{"compound": "Co(0001) on LaScO3(010) (orthorhombic perovskite structure)", "method": "ML-r2SCAN+rVV10", "remark": "this method failed a lab check", "work of adhesion (at most twice the metal's surface energy) [J/m²]": 1.52}